{"compound": "Hf2Mg8TaTi3Ga4", "space_group": "P21/m", "method": "ML-r²SCAN", "rms Fermi velocity [×10⁵ m/s]": 2.92}
{"compound": "MgNiGe3", "space_group": "Cmmm", "method": "ML-r²SCAN", "rms Fermi velocity [×10⁵ m/s]": 7.43}
{"compound": "TiNi4Zn3", "space_group": "I4/mmm", "method": "ML-r²SCAN", "rms Fermi velocity [×10⁵ m/s]": 4.08}
{"compound": "SrMgAu2", "space_group": "R-3m", "method": "ML-r²SCAN", "rms Fermi velocity [×10⁵ m/s]": 8.5}
{"compound": "RhGa3", "space_group": "Cmcm", "method": "ML-r²SCAN", "rms Fermi velocity [×10⁵ m/s]": 6.51}
{"compound": "La2CoGa7", "space_group": "Amm2", "method": "ML-r²SCAN", "rms Fermi velocity [×10⁵ m/s]": 3.61}
{"compound": "SrRh6Se4", "space_group": "P-6m2", "method": "ML-r²SCAN", "rms Fermi velocity [×10⁵ m/s]": 2.97}
{"compound": "Fe12Sb3Te2Rh3Au3", "space_group": "P-4m2", "method": "ML-r²SCAN", "rms Fermi velocity [×10⁵ m/s]": 3.86}
{"compound": "LaNi5P2", "space_group": "Immm", "method": "ML-r²SCAN", "rms Fermi velocity [×10⁵ m/s]": 2.55}
{"compound": "ScMoMn", "space_group": "Imma", "method": "ML-r²SCAN", "rms Fermi velocity [×10⁵ m/s]": 2.75}
{"compound": "Sr2ScSb", "space_group": "P21/m", "method": "ML-r²SCAN", "rms Fermi velocity [×10⁵ m/s]": 2.08}
{"compound": "Y9Nb6Si13Ag6Mo4", "space_group": "R3m", "method": "ML-r²SCAN", "rms Fermi velocity [×10⁵ m/s]": 2.26}